Formula  Space group  System  Theory  Result
BaCaMg₂Zr₄O₁₂  P-1  -  ML-HSE06  linear birefringence 0.04
Y3Sn3InGe2  P-62m  -  ML-r²SCAN  unscreened Drude ħω_p 3.8 eV
LuZn6AsPd38  Pbam  -  ML-r²SCAN  reflectivity for light of wavelength 450 nm 58 %
SrIrPdSi₂  I-4m2  -  ML-r²SCAN  small-sphere absorption in water over the 700–1350 nm range 6.4 μm²/μm³
UCuGe  P6₃/mmc  -  ML-r²SCAN  lowest plasmon excitation energy 15 eV
Rh₃PdTe₈  C2/m  -  ML-r2SCAN+rVV10  V/N 24 Å³ per atom
ZrSn(AsO₄)₂  C2/m  -  ML-r2SCAN with spin–orbit coupling  SOC-induced conduction-band spin splitting 0 meV
LaY₃Co₂₂Ni₁₂  R-3m  -  ML-r²SCAN  DOS at E_F with SOC 0.8 per eV per atom
Sr₅In₆SnHg₂Te₄  R3m  -  ML-r2SCAN+rVV10  ε_2 at 1.5 eV excluding the intraband (Drude) term 20
Li₈AmO₆  P4/n  -  ML-r²SCAN  effective mass of the hole polaron 10 mₑ
BaCaSi₂Sc₂  P-3m1  -  ML-r²SCAN  r.m.s. Fermi speed 3.0 ×10⁵ m/s
PrAl(BO3)2  R-3  at 300 K  ML-r²SCAN  lattice contribution to the thermal diffusivity 2.3 mm²/s